Estimates, from a fitted model

Columns: ML-estimated shear modulus [gigapascals]; ML-estimated θ_D [kelvin]; ML-estimated thermal conductivity [W/(m K)]; ML-estimated incompressibility [GPa]; ML-estimated highest zone-centre phonon frequency [cm⁻¹]
ScTb2NbO7: 80 477 1.03 154 852
Zr3Co6GeC5: 110 533 16.6 218 741
Sn2Re6S11: 37 238 5.3 64 423
Y2Nb8Ni3O26: 75 511 1.73 173 867
Na4Cu7P6S24: 14 256 1.19 31.6 585
EuAl9Ni: 40 384 24.0 77 395
Li0.95Mn0.05: 4.9 310 40.2 14.4 362
CeAs2 (Fd-3m): 45 277 2.31 75 224